Machine-learning estimates, not calculations

[ML-estimated r2SCAN+rVV10] AuSn(10-11) (P63/mmc) deposited on SrPd5(11-21) (P6/mmm): work of separation = 2.7 J/m²
[ML-estimated r2SCAN+rVV10] LaRh(010) (Cmcm) deposited on Nb2C(011) (Pnma): work of separation = 2.3 J/m²